Approximate values from a learned model for materials that may not exist (not simulated directly):

ML-HSE06 + spin-orbit coupling predicts that the interface of Al0.375Ga0.625As0.875P0.125 with Ga0.375Al0.625As on Hg0.3125Mg0.6875S(001) (remark: this method failed a lab check) has a valence-band edge of the first layer above that of the second layer of 0.12 eV.

ML-HSE06 + spin-orbit coupling gives Al0.6875Ga0.3125As/InAs0.1875P0.8125 on AlAs0.9375Sb0.0625(001) (remark: this method failed a lab check) a valence-band edge of the first layer above that of the second layer of -0.17 eV.

ML-HSE06 + spin-orbit coupling predicts that In0.375Al0.625As0.4375Sb0.5625/Cd0.25Mg0.75Se0.625Te0.375 on In0.125Al0.875Sb(001) (remark: this method failed a lab check) has a valence-band edge of the first layer above that of the second layer of 1.16 eV.

ML-HSE06 + spin-orbit coupling gives the interface of Cd0.75Mg0.25S0.3125Se0.625Te0.0625 with In0.6875Al0.1875Ga0.125As on GaSb(001) (remark: this method failed a lab check) a valence-band edge of the first layer above that of the second layer of -0.93 eV.

ML-HSE06 + spin-orbit coupling predicts that the interface of Si0.3125Ge0.625Sn0.0625 with GaSb0.625As0.375 on Ge(001) (remark: this method failed a lab check) has a valence-band edge of the first layer above that of the second layer of -0.31 eV.

ML-HSE06 + spin-orbit coupling gives the interface of InSb0.0625P0.9375 with Al0.5Ga0.5As0.9375Sb0.0625 on InAs(001) (remark: this method failed a lab check) a valence-band edge of the first layer above that of the second layer of -0.27 eV.

ML-HSE06 + spin-orbit coupling predicts that the interface of In0.3125Ga0.6875As0.75Sb0.25 with Al0.625In0.375P on InP(001) (remark: this method failed a lab check) has a valence-band edge of the first layer above that of the second layer of 0.82 eV.

ML-HSE06 + spin-orbit coupling gives the interface of GaP0.125As0.875 with Al0.3125Ga0.6875As0.9375Sb0.0625 on GaAs0.5P0.5(110) (remark: this method failed a lab check) a valence-band edge of the first layer above that of the second layer of -0.05 eV.

ML-HSE06 + spin-orbit coupling predicts that the interface of Al0.5In0.5P with In0.0625Al0.375Ga0.5625As on Al0.75Ga0.25As(001) (remark: this method failed a lab check) has a valence-band edge of the first layer above that of the second layer of -0.59 eV.

ML-HSE06 + spin-orbit coupling gives the interface of Mg0.625Hg0.375S with Ga0.0625In0.9375P on Al0.9375Ga0.0625P(001) (remark: this method failed a lab check) a valence-band edge of the first layer above that of the second layer of -1.17 eV.

ML-HSE06 + spin-orbit coupling gives the interface of Ge with Ga0.9375Al0.0625As on InP(001) (remark: this method failed a lab check) a valence-band edge of the first layer above that of the second layer of 0.53 eV.

ML-HSE06 + spin-orbit coupling predicts that the interface of CdSe0.5S0.5 with In0.0625Al0.25Ga0.6875As0.375Sb0.625 on In0.4375Al0.5625Sb(001) (remark: this method failed a lab check) has a valence-band edge of the first layer above that of the second layer of -1.29 eV.

ML-HSE06 + spin-orbit coupling predicts that the interface of Ga0.125In0.875As with Al0.75Ga0.25As0.25Sb0.75 on InP(001) (remark: this method failed a lab check) has a valence-band edge of the first layer above that of the second layer of -0.25 eV.

ML-HSE06 + spin-orbit coupling gives the interface of Ge0.65625Si0.34375 with Ge0.21875Si0.78125 on GaAs(110) (remark: this method failed a lab check) a valence-band edge of the first layer above that of the second layer of 0.25 eV.

ML-HSE06 + spin-orbit coupling gives the interface of Ga0.9375In0.0625P with GaAs on GaAs0.1875P0.8125(110) (remark: this method failed a lab check) a valence-band edge of the first layer above that of the second layer of -0.71 eV.

ML-HSE06 + spin-orbit coupling predicts that the interface of GaSb0.75As0.25 with GaP0.8125As0.1875 on AlAs0.75P0.25(001) (remark: this method failed a lab check) has a valence-band edge of the first layer above that of the second layer of 1.19 eV.

ML-HSE06 + spin-orbit coupling predicts that the interface of Al0.875In0.125N with Al0.9375In0.0625N on Mg0.0625Zn0.9375O(0001) (remark: this method failed a lab check) has a valence-band edge of the first layer above that of the second layer of 0.03 eV.

ML-HSE06 + spin-orbit coupling predicts that the interface of Ge0.03125Si0.96875 with Ge0.71875Si0.28125 on Si(001) (remark: this method failed a lab check) has a valence-band edge of the first layer above that of the second layer of -0.72 eV.

ML-HSE06 + spin-orbit coupling gives the interface of InP with Cd0.5Hg0.5S on InP(001) (remark: this method failed a lab check) a valence-band edge of the first layer above that of the second layer of 0.43 eV.

ML-HSE06 + spin-orbit coupling gives the interface of Ga0.5Al0.5Sb with InP on Al0.0625Ga0.9375As0.625Sb0.375(001) (remark: this method failed a lab check) a valence-band edge of the first layer above that of the second layer of 1.13 eV.

ML-HSE06 + spin-orbit coupling predicts that the interface of Al0.75In0.25As with AlSb on In0.3125Al0.6875As(110) (remark: this method failed a lab check) has a valence-band edge of the first layer above that of the second layer of -1.02 eV.

ML-HSE06 + spin-orbit coupling predicts that the interface of Al0.9375In0.0625P with Al0.6875Ga0.3125As0.6875Sb0.3125 on Ge(110) (remark: this method failed a lab check) has a valence-band edge of the first layer above that of the second layer of -1.13 eV.

ML-HSE06 + spin-orbit coupling predicts that AlAs0.625P0.375/Al0.3125Ga0.6875As on In0.1875Ga0.8125As(001) (remark: this method failed a lab check) has a valence-band edge of the first layer above that of the second layer of -0.50 eV.

ML-HSE06 + spin-orbit coupling predicts that the interface of In0.25Al0.25Ga0.5As with Ga0.0625Al0.9375As on Ge(110) (remark: this method failed a lab check) has a valence-band edge of the first layer above that of the second layer of 0.53 eV.

ML-HSE06 + spin-orbit coupling gives In0.375Al0.625P/In0.5Al0.25Ga0.25P on GaP(001) (remark: this method failed a lab check) a valence-band edge of the first layer above that of the second layer of -0.23 eV.

ML-HSE06 + spin-orbit coupling predicts that In0.75Al0.25P/InAs0.3125P0.6875 on InP(110) (remark: this method failed a lab check) has a valence-band edge of the first layer above that of the second layer of -0.28 eV.

ML-HSE06 + spin-orbit coupling predicts that In0.3125Ga0.6875As0.375P0.625/In0.5Al0.5P on In0.25Ga0.75As(001) (remark: this method failed a lab check) has a valence-band edge of the first layer above that of the second layer of 0.50 eV.

ML-HSE06 + spin-orbit coupling gives the interface of Cd0.9375Zn0.0625Se with Mg0.5Zn0.5Se on GaSb(110) (remark: this method failed a lab check) a valence-band edge of the first layer above that of the second layer of 0.23 eV.

ML-HSE06 + spin-orbit coupling gives the interface of Ge0.125Si0.875 with In0.125Al0.5Ga0.375As on ZnSe(001) (remark: this method failed a lab check) a valence-band edge of the first layer above that of the second layer of 0.19 eV.

ML-HSE06 + spin-orbit coupling gives In0.375Ga0.625P/In0.3125Al0.6875As on GaSb(001) (remark: this method failed a lab check) a valence-band edge of the first layer above that of the second layer of 0.13 eV.

ML-HSE06 + spin-orbit coupling gives the interface of In0.0625Al0.25Ga0.6875N with Al0.9375In0.0625N on GaN(0001) (remark: this method failed a lab check) a valence-band edge of the first layer above that of the second layer of 0.42 eV.

ML-HSE06 + spin-orbit coupling gives the interface of GaP0.1875As0.8125 with Al0.3125In0.6875P on In0.75Al0.25As(001) (remark: this method failed a lab check) a valence-band edge of the first layer above that of the second layer of 0.62 eV.